Approximate values: calculated results with some random noise added.

The upper bound on the migration barrier (in all three dimensions) that approximate DFT-r2SCAN assigns to Be migration by the interstitial mechanism in AlN (P63mc, wurtzite, charge +2) (remark: The lowest form's or the saddle's largest moves, in the smaller cell and then in HSE06, add up to over 0.8 Å, so HSE06's value is less sure) is 1.8 eV.
The table lists the approximate DFT-HSE06 shift of the band offsets (In0.25Ga0.75N less GaN) for Al incorporated on Ga or In sites at the In0.25Ga0.75N/GaN(0001) heterojunction interface (2.85×10¹⁴ per cm²) as about 0.0 eV.
For the hole barrier for HoN(100) (Fm-3m) covered by Ta2Se(001) (P4/nmm) (remark: this method failed a lab check: a barrier's change between two metals on one substrate; 4f levels left out), the approximate r2SCAN+rVV10 with HSE06 band edges value is 0.61 eV.
The work of separation for SrMoO4(101) (I4_1/a) covered by Al2TiO5(010) (Cmcm), according to approximate r2SCAN+rVV10, is 0.78 J/m².
Modelling SiC(111)B (F-43m) grown on GdVO4(110) (I4_1/amd) (remark: 4f levels left out) with approximate r2SCAN+rVV10 with HSE06 band edges, one finds that the valence offset (film less substrate) is 1.9 eV.
The approximate DFT-HSE06 value of the metastable transition level above valence band (0/-1) for a pair made of a Zr vacancy and interstitial H in monoclinic zirconia (remark: the host may rearrange around v_Zr–H_i(0)) is 2.00 eV.
When a pair made of N replacing As and an As vacancy in cubic gallium arsenide (remark: N_As–v_As can rearrange into a lower defect) is treated with approximate DFT-HSE06, the metastable transition level above valence band (+3/+2) is 0.3 eV.
The approximate DFT-HSE06 number for the partition energy (inside Si0.5Ge0.5 less inside Si) of In replacing Ge or Si at the interface between Si0.5Ge0.5 and the Si(111) substrate (1.95×10¹⁴ per cm²) (remark: the alloy is an ordered stand-in) is about -0.3 eV.
For Se replacing Ge or Si at the interface between Si0.75Ge0.25 and the Si(110) substrate (1.19×10¹⁴ per cm²) (remark: the alloy is an ordered stand-in), approximate DFT-HSE06 gives the partition energy (inside Si0.75Ge0.25 less inside Si) as about -0.1 eV.
Approximate DFT-HSE06 predicts the energy relative to the main interface site (in place of Ga, in the first atomic layer of GaAs) for Cd incorporated on Al or Ga sites at the Al0.25Ga0.75As/GaAs(001) heterojunction interface (1.56×10¹⁴ per cm²) to be about 0.01 eV.
The short answer is that the approximate DFT-HSE06 transition level below conduction band (0/-1) for a pair made of Ag replacing Zn and a Zn vacancy in zincblende zinc sulfide (F-43m, No. 216) (remark: the host may rearrange around Ag_Zn–v_Zn(0); Ag_Zn–v_Zn can rearrange into a lower defect) is 2.76 eV.
